Machine-learning estimates, not calculations

{"formula": "molybdenum digermanide (001) (Pnma) grown on platinum ditelluride (0001) (P-3m1)", "xc": "estimated r2SCAN+rVV10", "W_sep [J m-2]": 1.4}